{"compound": "La2Pt4ZnSn3", "space_group": "Fmm2", "method": "ML-r²SCAN", "interband ε_2 at 5 eV": 8.16}
{"compound": "Sr3Os2Cu2P4", "space_group": "P-3m1", "method": "ML-r²SCAN", "interband ε_2 at 5 eV": 6.30}